RbGdMgO3 [Cmcm]
functional: ML-DFT-HSE06
estimated energy gap: 4.89 eV

rhombohedral LuSc(AlO3)2 [R-3, #148]
functional: ML-DFT-HSE06
estimated energy gap: 6.63 eV